Task: estimate the ML-r²SCAN with HSE06 band edges result for a film of VSn<sub>2</sub> on GaP(100) (remark: this method failed a lab check).
Answer: n-type Schottky barrier height 1.32 eV

Task: estimate the ML-r²SCAN with HSE06 band edges result for a film of LaS on Ga<sub>2</sub>AsP(110) (remark: this method failed a lab check).
Answer: n-type Schottky barrier height 1.13 eV